ML estimates

## K2CdSiS4 in R-3m, at 300 K
ML-DFT-r2SCAN results
frequency below which phonons contribute 90% of κ$_L$: 148 cm⁻¹

## CuY$_2$RbS$_4$ in Cmcm, orthorhombic, at T = 300 K
ML-DFT-r2SCAN results
frequency below which phonons contribute 90% of κ$_L$: 117 cm⁻¹

## Gd2SiO5 in P21/c, at 300 K
ML-DFT-r2SCAN results
frequency below which phonons contribute 90% of κ$_L$: 207 cm⁻¹

## BaCoCO$_3$F$_2$ in P6$_3$/m, hexagonal, at T = 300 K
ML-DFT-r2SCAN results
frequency below which phonons contribute 90% of κ$_L$: 224 cm⁻¹

## MgLi$_2$GeSe$_2$Te$_2$ in Fmm2, orthorhombic, at T = 300 K
ML-DFT-r2SCAN results
frequency below which phonons contribute 90% of κ$_L$: 82 cm⁻¹

## BaGdO$_4$Al in Pnma, orthorhombic, at T = 300 K
ML-DFT-r2SCAN results
frequency below which phonons contribute 90% of κ$_L$: 199 cm⁻¹

## Li4GeSiO6 in Pmn21, at 300 K
ML-DFT-r2SCAN results
frequency below which phonons contribute 90% of κ$_L$: 180 cm⁻¹

## GaNa$_3$O$_3$ in P2$_1$/c, monoclinic, at T = 300 K
ML-DFT-r2SCAN results
frequency below which phonons contribute 90% of κ$_L$: 180 cm⁻¹

## NbRhBa$_2$O$_6$ in P6$_3$/mmc, hexagonal, at T = 300 K
ML-DFT-r2SCAN results
frequency below which phonons contribute 90% of κ$_L$: 224 cm⁻¹

## La$_2$Te$_2$S$_9$ in Pbcn, orthorhombic, at T = 300 K
ML-DFT-r2SCAN results
frequency below which phonons contribute 90% of κ$_L$: 91 cm⁻¹

## CoCa$_3$Se$_4$ in Pmn2$_1$, orthorhombic, at T = 300 K
ML-r2SCAN+rVV10 results
frequency below which phonons contribute 90% of κ$_L$: 112 cm⁻¹

## Al$_5$P$_3$O$_3$ in Pmm2, orthorhombic, at T = 300 K
ML-DFT-r2SCAN results
frequency below which phonons contribute 90% of κ$_L$: 205 cm⁻¹

## GaNiLa$_3$S$_7$ in P6$_3$, hexagonal, at T = 300 K
ML-DFT-r2SCAN results
frequency below which phonons contribute 90% of κ$_L$: 79 cm⁻¹

## Tm$_4$K$_5$Si$_4$O$_{16}$F in I-4, tetragonal, at T = 300 K
ML-DFT-r2SCAN results
frequency below which phonons contribute 90% of κ$_L$: 153 cm⁻¹

## GaRhO$_2$ in P6$_3$/mmc, hexagonal, at T = 300 K
ML-DFT-r2SCAN results
frequency below which phonons contribute 90% of κ$_L$: 238 cm⁻¹

## Sn$_3$AgScSr$_3$S$_8$ in P2$_1$, monoclinic, at T = 300 K
ML-DFT-r2SCAN results
frequency below which phonons contribute 90% of κ$_L$: 141 cm⁻¹